Estimates, from a fitted model

Columns: ML-estimated band gap [eV]; ML-estimated static dielectric constant; ML-estimated modulus of rigidity [gigapascals]; ML-estimated Debye temperature [K]
O1.89Ag0.11SnS3: 2.2, 9.4, 12, 216
MgAg2SnSe3S: 1.7, 9.1, 14, 187
InP0.94Sb0.06: 1.2, 13.2, 33, 293
BaAgSb0.3As0.7: 0.67, 20.8, 31, 220
CdCr1.96Ni0.04S4: 1.6, 10.7, 33, 303
Ba1.8Sr0.2Cu2Cd2S5: 2.2, 12.9, 26, 258
Cs4Tm3Hg2P3O16: 4.1, 11.3, 32, 279
Cs3Nd2BiSe6: 1.6, 18.8, 18, 171
K2Mg6O7: 5.7, 8.8, 58, 614
Y2SBr2O11: 5.1, 8.5, 23, 312
SbAsIr: 0.9, 25.4, 90, 354
Ba2Sr3Co3Se3F8: 2.5, 11.3, 31, 277
argyrodite Ag8SiSe6 (Pmn21, orthorhombic): 1.1, 13.9, 12, 151
Na2SnTe3: 1.1, 16.1, 7.7, 142
Ga1.3Sb0.7Se0.15: 0.60, 19.9, 28, 236
Ba2CeIrO6: 1.0, 22.6, 48, 323
LiYS2: 3.6, 14.7, 31, 353
Zn2GeSiAs4: 1.5, 13.2, 43, 335
NdSbSe4: 1.1, 20.5, 20, 199
Zn0.28Cd0.72GeN2: 2.4, 10.8, 79, 481
NaSbAs2Se6: 1.4, 26.4, 11, 167
PrNaSiSe4 (P21, monoclinic): 2.7, 12.3, 16, 203
R-3 Na3Ca0.85Zn0.15MnN3: 1.1, 11.6, 33, 415
CdTe0.53O0.47: 1.1, 15.9, 15, 163